Estimates for ideal, clean interfaces

| Compound | Method | Remark | Result |
|---|---|---|---|
| cubic CuI(111)B/Ag5SbS4(110) interface | surrogate r²SCAN+rVV10 | - | work per unit area to separate the interface into two free surfaces 0.4 J/m^2 |
| TaSi2(10−11) covered by Ba(110) | surrogate r²SCAN+rVV10 | this method has passed no lab check, and failed one on pairs that react | reversible work per unit area to separate the interface into two free surfaces 2 J/m^2 |
| TiC(100)/ScAs(100) interface | surrogate r²SCAN+rVV10 | - | work per unit area to separate the interface into two free surfaces 1.1 J/m^2 |
| Ta2N(0001)/Ti2GaC(0001) interface | surrogate r²SCAN+rVV10 | - | work per unit area to separate the interface into two free surfaces 6.3 J/m^2 |
| BiInO3(100)/CaPtO3(010) interface | surrogate r²SCAN+rVV10 | - | work per unit area to separate the interface into two free surfaces 1.5 J/m^2 |
| cubic CuI(110)/PrN(100) interface | surrogate r²SCAN+rVV10 | - | work per unit area to separate the interface into two free surfaces 0.4 J/m^2 |
| Ni3Se2(10-11)/Cu2HgSiTe4(001) interface | surrogate r²SCAN+rVV10 | this method failed a lab check: work of separation | work per unit area to separate the interface into two free surfaces 0.9 J/m^2 |
| InAs(110)/RbHoSe2(10-14) interface | surrogate r²SCAN+rVV10 | - | work per unit area to separate the interface into two free surfaces 0.4 J/m^2 |
| K(110)/Os(10-11) interface | surrogate r²SCAN+rVV10 | - | work per unit area to separate the interface into two free surfaces 1.5 J/m^2 |
| HfB2(0001)/ZrN(100) interface | surrogate r²SCAN+rVV10 | - | work per unit area to separate the interface into two free surfaces 3.2 J/m^2 |
| YCo5(0001)/PtCoO2(0001) interface | surrogate r²SCAN+rVV10 | - | work per unit area to separate the interface into two free surfaces 6 J/m^2 |
| P63/mmc Co(0001) on Fm-3m Li3Sb(100) | surrogate r²SCAN+rVV10 | this method failed a lab check: work of separation | work per unit area to separate the interface into two free surfaces 1.5 J/m^2 |